Au₇Ge₂Ru₆Si₃ (P4/mmm, No. 123)
functional: ML-DFT (r2SCAN)
electrical resistivity at 300 K: 19 μΩ·cm

lithium germanide (Li₃Ge) (P6₃/mcm, No. 193)
functional: ML-DFT (r2SCAN)
electrical resistivity at 300 K: 31 μΩ·cm

Mn3AuN (Pm-3m)
functional: ML-DFT-PBEsol
electrical resistivity at 300 K: 38 μΩ·cm

sodium silver carbide (NaAg₃C) (P6/mmm, No. 191)
functional: ML-DFT (r2SCAN)
electrical resistivity at 300 K: 13 μΩ·cm

YHf7In7GaPt8Rh8 (P4mm)
functional: ML-DFT (r2SCAN)
electrical resistivity at 300 K: 27 μΩ·cm

TaZn12 (I4/mmm)
functional: ML-DFT (r2SCAN)
electrical resistivity at 300 K: 15 μΩ·cm

calcium manganese copper selenide (Ca₇MnCu₂₄Se₂₄) (I4̄m2, No. 119)
functional: ML-PBEsol with spin–orbit coupling
electrical resistivity at 300 K: 76 μΩ·cm

La2Pd2Ga (Cmce)
functional: ML-DFT (r2SCAN)
electrical resistivity at 300 K: 123 μΩ·cm

Mg₂Nb₁₀Ta₃Ti₃Zr₂ (Cmm2, No. 35)
functional: ML-DFT (r2SCAN)
electrical resistivity at 300 K: 104 μΩ·cm

Mg5PdPt6 (Immm)
functional: ML-DFT (r2SCAN)
electrical resistivity at 300 K: 8 μΩ·cm

TaAl2CoRh (Pnma)
functional: ML-DFT (r2SCAN)
electrical resistivity at 300 K: 37 μΩ·cm

intermetallic ScNi₃ (Pm3̄m, No. 221)
functional: ML-DFT (r2SCAN)
electrical resistivity at 300 K: 11 μΩ·cm